These calculated values have been blurred a little, so none is exact

Compound	Space group	Case	Functional	Remark	Result
4H-SiC	P63mc	C on Si's site next to Ti on Si's site	approximate HSE06	-	binding energy (positive if they attract) (Fermi level at the valence band's top) 0.33 eV
monoclinic zirconium(IV) oxide	#14	Ti(Zr)–Sc(Zr) complex	approximate HSE06	-	transition level above valence band (-1/-2) 3.82 eV
rhombohedral lanthanum aluminium oxide	#167	interstitial Ni (Ni(i)) diffusion, doubly positive	approximate r2SCAN	At the highest saddle the closed shell isn't the lowest electronic state; If the spin changes on the way, to 2 unpaired electrons, the barrier in r2SCAN could be as low as 2.36 eV; If the spin changes on the way, to 2 unpaired electrons, the barrier in HSE06 could be as low as 2.08 eV	migration barrier (along [1 2 -1]) 2.95 eV
ZB gallium monoarsenide	-	Se(As)–As(Ga) complex	approximate HSE06	-	binding energy (positive if they attract) (between neutral defects) 0.59 eV
hexagonal lanthanum sesquioxide	#164	N(O)–Ge(La) complex	approximate HSE06	-	transition level above valence band (+3/+2) 1.7 eV
ZnO	P63mc	Au migration by the interstitial mechanism, wurtzite, charge +1	approximate HSE06	-	migration barrier (in all three dimensions) 0.97 eV
α-Al2O3	R-3c	Ca on Al's site next to interstitial Cu	approximate HSE06	-	transition level above valence band (+1/0) 3.51 eV
β-Si3N4	P63/m	C on N's site next to Ti on Si's site	approximate HSE06	-	transition level above valence band (0/-1) 1.51 eV
polar orthorhombic hafnium(IV) oxide	#29	H(i)–v(Hf) complex	approximate HSE06	the host may rearrange around v_Hf–H_i(+2); a lower state of v_Hf–H_i(+2) may be missing; v_Hf(0) can rearrange into a lower defect; the host may rearrange around v_Hf(0); v_Hf can rearrange into a lower defect	binding energy (positive if they attract) (Fermi level at the host's own trapped hole's level) 1.18 eV
elemental silicon-I	-	F(i)–Pt(Si) complex	approximate HSE06	-	binding energy (positive if they attract) (Pt_Si(0) + F_i(-1) → Pt_Si–F_i(-1)) 0.77 eV